{"compound": "CdMgSi2P4", "space_group": "#82", "system": "Al_{Mg}", "method": "ML-r2SCAN with HSE06 band edges", "remark": "further charges may be stable", "E(+/0) - E_VBM [eV]": 2.1}
{"compound": "ZnGa2S4", "space_group": "I-4", "system": "Li on Zn's site", "method": "ML-DFT-HSE06", "remark": "further charges may be stable", "E(+/0) - E_VBM [eV]": 0.2}
{"compound": "Sr4Sn3O10", "space_group": "I4/mmm", "system": "Cl on O's site", "method": "ML-DFT-HSE06", "remark": "further charges may be stable", "E(+/0) - E_VBM [eV]": 3.7}
{"compound": "IrSb2", "space_group": "P21/c", "system": "Se on Sb's site", "method": "ML-r2SCAN with HSE06 band edges", "remark": "further charges may be stable", "E(+/0) - E_VBM [eV]": 0.5}